{"compound": "C13H11ClBr2OPt", "space_group": "P-1", "method": "ML-HSE06", "predicted smallest same-k valence-to-conduction gap with SOC [eV]": 3.3}
{"compound": "AuSb2", "space_group": "Pa-3", "method": "ML-r²SCAN+rVV10", "B/G": 2.7}
{"compound": "VMnRu4As2", "space_group": "R-3m", "method": "ML-r2SCAN", "second-order elastic constant C11 [GPa]": 377}
{"compound": "Hf1 La2 Li1 S5", "space_group": "Cmc21", "method": "ML-r2SCAN", "σ_abs/V for a small spherical nanoparticle in water at λ = 400–700 nm [μm²/μm³]": 3.2}